crystal & space group & system & theory & remark & result \\
\hline
(010) SrNbWO6 surface & Pmn21, No. 31 & - & ML-r²SCAN & - & H adsorption energy (r2SCAN) -0.11 eV \\
amorphous Si25.8Sc5.4Mg4.7O64.2 & - & - & ML-r²SCAN & a learned potential made the glass & ΔE_f -3.01 eV atom⁻¹ \\
(116) CuAl2AsSe2 surface & I-4m2, No. 119 & from the bulk band edges & ML-r²SCAN & - & VBM depth below vacuum 5.10 eV \\
HfSb2Os3N3 & P-3m1, No. 164 & - & ML-r²SCAN & - & ρ(300 K) 60 uOhm cm \\
β-Ga2O3/β-Al0.25In0.5Ga1.25O3 (substrate: β-In0.25Ga1.75O3(010)) & - & - & an ML model of a dielectric-dependent hybrid + SOC & this method failed a lab check & E_c(second layer) - E_c(first layer) -0.21 eV \\
amorphous Hf–Lu–Zr–O–N (32.7 at.% Hf, 2.7 at.% Lu, 2.7 at.% Zr, 36.6 at.% O and 25.4 at.% N) & - & - & ML-r²SCAN+rVV10 & a learned potential made the glass & elastic modulus 160 GPa \\
Ge2P2S6 & Pc & Cl on S's site, in the growth that favours it most & ML-r²SCAN+rVV10 with HSE06 band edges & further charges may be stable & formation energy (E_F = E_g/2) 1.12 eV \\
Ag(111)/ScPO4(100) stack & - & - & ML-r²SCAN+rVV10 & this method failed a lab check & work of separation (WoS) 0.54 J m-2 \\
InP/Al0.5Ga0.5As0.875Sb0.125 (substrate: GaAs(001)) & - & - & ML-HSE06 + SOC & this method failed a lab check & E_v(first layer) - E_v(second layer) -0.27 eV \\
(0001) HfTa2N4 surface & R-3, No. 148 & - & ML-r²SCAN & - & surface energy 1.74 J m-2 \\
Ag4IBrCl2 & I-4, No. 82 & - & ML-r²SCAN+rVV10 & - & m_e* 0.275 m_e \\
K2RbTe2IO5 & I-4m2, No. 119 & - & ML-r²SCAN & - & shear modulus μ 11.0 GPa \\
V6FeSn & Pm-3 & Sn and Fe on each other's sites, charge: 0 & ML-r²SCAN & - & energy cost of swapping two nearby atoms 0.40 eV \\
Zr3TaN4 & Pm-3m, No. 221 & - & ML-GGA-PBEsol & - & K_0 295 GPa \\
bilayer AlSiTe3 & - & - & ML-r²SCAN+rVV10 & this method failed a lab check & interlayer separation energy 0.246 J m-2 \\
Mo(110)/Ti-terminated PbTiO3(100) stack & - & - & ML-r²SCAN+rVV10 with HSE06 band edges & - & n-type SBH 0.39 eV \\
AgLaTe2 & Fd-3m, No. 227 & neutral tellurium vacancy (VTe), Te-rich limit & ML-r²SCAN+rVV10 & - & E_f 2.93 eV \\
Ba6V3SbO16 & R3m & Be on Sb's site & ML-r²SCAN with HSE06 band edges & further charges may be stable & (-/0) acceptor level above the valence band 1.39 eV \\
Pr3S2Br3O & Cm, No. 8 & substitutional zirconium impurity at the praseodymium site (ZrPr), at the allowed chemical potentials that minimize its formation energy & ML-r²SCAN with HSE06 band edges & further charges may be stable & formation energy (E_F = E_g/2) 0.39 eV \\
hexagonal CaIn2P2(10-10) covered by cubic HfRu(110) & - & - & ML-r²SCAN+rVV10 with HSE06 band edges & this method failed a lab check & n-type SBH 1.32 eV \\
Pd7InSe2 & I4/mmm, No. 139 & interchange of one Pd atom and one In atom, charge: 0 & ML-r²SCAN+rVV10 & - & energy cost of swapping two nearby atoms 1.40 eV \\
TiN(001)/LaOBr(001) stack & - & - & ML-r²SCAN+rVV10 & this method failed a lab check & work of separation (WoS) 0.32 J m-2 \\
(0001) RbZn2(BO3)F2 surface & R32, No. 155 & - & ML-r²SCAN & - & VBM depth below vacuum 5.49 eV \\
HoZnPO & R-3m, No. 166 & at 300 kelvin & ML-r²SCAN & - & monoisotopic lattice thermal conductivity 8.0 W/m·K \\
Mg2Rh2Al & P4/mbm, No. 127 & neutral aluminum vacancy (VAl), Al-rich limit & ML-r²SCAN & - & E_f 3.06 eV \\
Ba2LaSbO6 & R-3, No. 148 & substitutional carbon impurity at the antimony site (CSb), at the allowed chemical potentials that minimize its formation energy & ML-r²SCAN with HSE06 band edges & further charges may be stable & formation energy (E_F = E_g/2) 2.78 eV \\
Al(100) contact to 1L GaS & - & - & ML-r²SCAN+rVV10 & - & unrelaxed interfacial cleavage energy 0.27 J m-2 \\
MgSb & Cmcm, No. 63 & - & ML-r²SCAN & - & estimated VBM–CBM gap 0.00 eV \\
amorphous Y0.8Sc0.2O1.5 on 4H-SiC & - & - & ML-r²SCAN with hybrid band edges & a learned potential made the glass; this method failed a lab check & electron injection barrier 0.05 eV \\
La3Ti2TaO11 & Pmc21 & - & ML-r²SCAN & - & effective hole mass 5.2 m_e \\
(100) Co7Ir3 surface & Amm2, No. 38 & - & ML-r²SCAN & - & surface energy 2.36 J m-2 \\
(011) UMoC2 surface & Pnma, No. 62 & - & ML-r²SCAN & - & surface energy 2.52 J m-2 \\